Please note that all values here are machine-learned estimates of the indicated method's results, not actual calculations or measurements. Some random noise has been added.

In the estimated HSE description of a defect pair of a Na atom occupying a Ga lattice site and a Zr interstitial (Na<sub>Ga</sub>–Zr<sub>i</sub>) in InGaZnO<sub>4</sub> (P2/m, an ordered alloy), the binding energy (positive if they attract) (between neutral defects) is about 5.6 eV.
This section concerns the hafnium-on-Te substitution and calcium on the Te sublattice on neighbouring sites in monolayer MoTe2, whose complex binding energy (sum of the two neutral formation energies minus that of the neutral pair) in estimated HSE is 0.9 eV.
For reference, the estimated HSE binding energy of the complex (energy released on pairing) for neutral pair from neutral constituents for the beryllium-oxygen pair (Be(Ca)–O(F)) in cubic CaF₂ is 0.26 eV.
For reference, the estimated HSE pair binding energy (isolated defects minus complex) for neutral pair from neutral constituents for the S–Sr complex (SO–SrSc) in C-type Sc₂O₃ is about 0.62 eV.
In estimated HSE, the binding energy (positive if they attract) (between neutral defects) associated with the B-Pd pair (Bᵢ–Pdᵢ) in fluorite CaF₂ is 3.5 eV.
The entry for Nb on N's site next to interstitial vanadium in Si2N2O (Cmc21) records the estimated HSE E_bind (positive if bound) for neutral pair from neutral constituents as about 0.3 eV.
The estimated HSE data give the binding energy (neutral pair from neutral constituents, energy cost of separating the pair) for S in an interstitial position paired with vanadium in an interstitial position in 2H-AlN as 4.0 eV.
We report the estimated HSE binding energy E_b (neutral defects, energy released on pairing) for a S–Ta defect pair (S_N–Ta_i) in GaN as about 0.0 eV.
Next is the Cuᵢ–Tiᵢ center in ZnO, where estimated HSE puts the binding energy of the complex (> 0 is attractive) for neutral defects at about 1.1 eV.
For a pair of adjacent defects in monolayer MoSe2 comprising the antimony-on-Se substitution and lithium at a site normally held by Mo, the neutral-pair binding energy (positive when the pair is more stable than its separate neutral parts) expected from estimated HSE is 0.63 eV.
We consider As on C's site next to F on C's site in 3C-SiC (F-43m), for which the estimated HSE binding energy E_b for neutral defects (> 0 is attractive) is 1.27 eV.
Within estimated HSE, the pair binding energy (positive = bound) for neutral pair from neutral constituents for Si on F's site next to interstitial F in CaF2 (Fm-3m) comes to 4.0 eV.
We consider vanadium substituting for Al adjacent to Br substituting for N in AlN, for which the estimated HSE E_b (neutral defects, positive = bound) is 1.1 eV.
